A: LaS6Sc3 has an ML-estimated thermal conductivity of 2.6 W/(m K).

A: CrCdGeAs3 has an ML-estimated thermal conductivity of 2.2 W/(m K).

A: HfNiSb (F-43m) has an ML-estimated thermal conductivity of 11 W/(m K).

A: BaGeIn2Se6 has an ML-estimated thermal conductivity of 0.26 W/(m K).

A: Ce0.91La0.09B6 has an ML-estimated thermal conductivity of 31 W/(m K).

A: O6Rb2SeW has an ML-estimated thermal conductivity of 1.6 W/(m K).

A: Rb3SbSe4 has an ML-estimated thermal conductivity of 0.32 W/(m K).